Approximate values: calculated results with some random noise added.

Evaluating the valence-band offset (Mg2NF minus RuP2) for Mg2NF (001) on a RuP2 (101) substrate with approximate r2SCAN+rVV10 with HSE06 band edges gives -2.7 eV.
The table lists the approximate r2SCAN+rVV10 with HSE06 band edges valence-band offset (SrY2O4 minus CdP2) for Pnma SrY2O4(001) on Pna21 CdP2(010) as -2.5 eV.
The approximate r2SCAN+rVV10 with HSE06 band edges valence-band offset (RbI minus AlInN2) for RbI (100) on an AlInN2 (010) [wurtzite (10-10)] substrate is about -1.7 eV.
For SiGe (110) on a ZnGeP2 (110) substrate, the valence-band offset (SiGe minus ZnGeP2) at the approximate r2SCAN+rVV10 with HSE06 band edges level of theory is about 1.16 eV.
We report the approximate r2SCAN+rVV10 with HSE06 band edges valence-band offset (P minus CuInSe2) for Cmce P(010) on I-42d CuInSe2(101) as about 0.3 eV.
The table lists the approximate r2SCAN+rVV10 with HSE06 band edges valence-band offset (BaSrTi2O6 minus BaTiO3) for I4mm BaSrTi2O6(110) [perovskite (100)] on P4mm BaTiO3(100) as about 0.6 eV.
